Q: What does ML-DFT-r2SCAN give for Y5V18Ge30W12 (P4/nmm)?
A: The electrical resistivity at 300 K is 87 μΩ cm.

Task: estimate the ML-DFT-r2SCAN result for ThGaSi (P-4m2).
Answer: electrical resistivity at 300 K 34.8 μΩ cm

Task: estimate the ML-DFT-PBEsol result for CuAs3 (R-3m).
Answer: electrical resistivity at 300 K 17.3 μΩ cm

Task: estimate the ML-DFT-PBEsol result for TaCrB3 (Cmcm).
Answer: electrical resistivity at 300 K 23.8 μΩ cm

Q: What does ML-DFT-r2SCAN give for ZrTaOs2 (Fm-3m)?
A: The electrical resistivity at 300 K is 29.2 μΩ cm.

Q: What does ML-DFT-r2SCAN give for TiNb3C4 (R-3m)?
A: The electrical resistivity at 300 K is 29.6 μΩ cm.

Task: estimate the ML-DFT-r2SCAN result for CaTaC2 (R-3m).
Answer: electrical resistivity at 300 K 32.9 μΩ cm

Task: estimate the ML-DFT-r2SCAN result for YSc2B6 (P6/mmm).
Answer: electrical resistivity at 300 K 12.5 μΩ cm

Task: estimate the ML-PBEsol + spin-orbit coupling result for Nb5Te3Pd7 (P3m1).
Answer: electrical resistivity at 300 K 125 μΩ cm

Task: estimate the ML-DFT-r2SCAN result for BaSn2Zn3 (P4_332).
Answer: electrical resistivity at 300 K 72 μΩ cm

Q: What does ML-DFT-PBEsol give for EuLi3 (Pm-3m)?
A: The electrical resistivity at 300 K is 26.6 μΩ cm.

Q: What does ML-DFT-PBEsol give for U3CrGe5 (P6_3/mcm)?
A: The electrical resistivity at 300 K is 111 μΩ cm.

Q: What does ML-DFT-r2SCAN give for Er2V2Si2U (C2/m)?
A: The electrical resistivity at 300 K is 106 μΩ cm.

Task: estimate the ML-DFT-r2SCAN result for TiV2AlC2 (P6_3/mmc).
Answer: electrical resistivity at 300 K 18.2 μΩ cm

Task: estimate the ML-DFT-r2SCAN result for ordered SrMg0.2Zn0.8 (P4/mmm).
Answer: electrical resistivity at 300 K 27.7 μΩ cm

Q: What does ML-DFT-r2SCAN give for ZrTiRu (Imma)?
A: The electrical resistivity at 300 K is 31.0 μΩ cm.

Q: What does ML-DFT-r2SCAN give for YNb6ZnGeSb4 (C2)?
A: The electrical resistivity at 300 K is 76 μΩ cm.

Q: What does ML-DFT-r2SCAN give for Nb8InAu4 (C2/m)?
A: The electrical resistivity at 300 K is 74 μΩ cm.

Task: estimate the ML-DFT-PBEsol result for Ti4Pt2C3 (R-3m).
Answer: electrical resistivity at 300 K 28.8 μΩ cm

Q: What does ML-DFT-PBEsol give for CuNi3 (C2/m)?
A: The electrical resistivity at 300 K is 2.41 μΩ cm.

Task: estimate the ML-PBEsol + spin-orbit coupling result for SrCuGe3 (I4mm).
Answer: electrical resistivity at 300 K 17.5 μΩ cm

Q: What does ML-DFT-PBEsol give for Tb2SBr2 (P-3)?
A: The electrical resistivity at 300 K is 98 μΩ cm.

Task: estimate the ML-DFT-r2SCAN result for SrNb2Si (Pmmn).
Answer: electrical resistivity at 300 K 50 μΩ cm

Q: What does ML-DFT-r2SCAN give for SrNi2ZnB (R-3m)?
A: The electrical resistivity at 300 K is 23.6 μΩ cm.

Task: estimate the ML-DFT-r2SCAN result for Y2Ir5B2 (R-3m).
Answer: electrical resistivity at 300 K 68 μΩ cm

Task: estimate the ML-DFT-PBEsol result for MgHfZr2N (P4/mmm).
Answer: electrical resistivity at 300 K 30.2 μΩ cm

Q: What does ML-DFT-r2SCAN give for RhAl3 (P4_2/mnm)?
A: The electrical resistivity at 300 K is 62 μΩ cm.

Q: What does ML-DFT-PBEsol give for NiZnAg3 (Cmcm)?
A: The electrical resistivity at 300 K is 4.8 μΩ cm.

Q: What does ML-DFT-PBEsol give for ZnNiAg4O6 (Ibca)?
A: The electrical resistivity at 300 K is 57 μΩ cm.

Task: estimate the ML-PBEsol + spin-orbit coupling result for Tb2Y4TeIr (Cmmm).
Answer: electrical resistivity at 300 K 119 μΩ cm

Task: estimate the ML-PBEsol + spin-orbit coupling result for LiCd12Sn2Te2As9 (P-6m2).
Answer: electrical resistivity at 300 K 99 μΩ cm

Q: What does ML-DFT-r2SCAN give for Na3SbTe2 (Immm)?
A: The electrical resistivity at 300 K is 49 μΩ cm.